# Predictions of a model fitted to DFT for materials that may not exist

When Tl3NiGe12Ru3Au2 (space group Ima2) is calculated with ML-r²SCAN, the bare plasma frequency ω$_{pl}$ is 2.35 eV.